Values estimated by a neural network for possibly hypothetical materials (not simulated directly).

We ran ML-r2SCAN on rubidium hexafluorostannate (Rb₂SnF₆) (Cc) and found that its high-frequency dielectric constant ε_∞ (r2SCAN) is 2.03.
When Ag1 F2 Rb1 (R3̄m) is calculated with ML-r2SCAN, the high-frequency dielectric constant ε_∞ (r2SCAN) is 2.44.
We ran ML-r2SCAN on CdGa2O4 (C2/m) and found that its high-frequency dielectric constant ε_∞ (r2SCAN) is 3.92.
When Al7 Li1 N6 O2 (I4̄) is calculated with ML-r2SCAN, the high-frequency dielectric constant ε_∞ (r2SCAN) is 3.79.
When Cu3 O4 Ti1 (Pnnm) is calculated with ML-HSE06, the optical permittivity ε_opt is 5.97.
We ran ML-HSE06 on Cu1 Mg3 O21 V6 Zn2 (C2/c) and found that its optical permittivity ε_opt is 3.84.
We ran ML-HSE06 on pyrochlore thulium titanate and found that its optical permittivity ε_opt is 4.89.
When Li6Ti2O7 (C2/c) is calculated with ML-HSE06, the optical permittivity ε_opt is 3.70.
We ran ML-r2SCAN on C₇H₃BaNO₄ (C2/m) and found that its optical permittivity ε_opt is 3.01.
When N8 Nb8 O24 Sn7 Ti1 (P1) is calculated with ML-HSE06, the optical permittivity ε_opt is 5.77.
We ran ML-r2SCAN on Ac2 O11 Ti4 (C2/c) and found that its optical permittivity ε_opt is 4.75.
We ran ML-HSE06 on ZnGa2SnO6 (R3) and found that its optical permittivity ε_opt is 3.92.